Estimates, from a fitted model

# ML-estimated electron affinity [eV]; ML-estimated rigidity modulus [GPa]; ML-estimated low-frequency dielectric constant; ML-estimated heat conductivity [W/m·K]
Eu2 S4 W1 = 3.46, 30.7, 13.3, 1.82
BaO3Pt = 3.35, 32.8, 14.6, 4.04
Zn1.2Sn0.8N2 = 4.13, 75, 13.2, 23.2
Cs1 Cu1 = 1.72, 4.05, 8.0, 4.07
K2NaSr6Ag3N6 = 1.68, 24.2, 14.7, 1.41
F19 Ga5 Mn2 = 3.75, 31.8, 6.6, 2.87
Tl3Cd6S4BrF12 = 3.24, 15.8, 12.7, 0.69
Al2 In1 P3 = 3.94, 42.0, 10.5, 16.6